Surrogate-model predictions

Formula & Theory & Remark & Interface separation energy [J m-2] \\
\hline
Cmcm NiB(010) on I-4 Cu2ZnGeTe4(100) & ML-estimated r²SCAN+rVV10 & this method failed a lab check: work of separation & 1.25 \\
Zr3Al3C5(0001)/ThSe(100) junction & ML-estimated r²SCAN+rVV10 & - & 1.72 \\
K2O(110)/KBr(110) junction & ML-estimated r²SCAN+rVV10 & - & 0.72 \\
Li2PdO2(011)/AlTaO4(001) junction & ML-estimated r²SCAN+rVV10 & - & 0.64 \\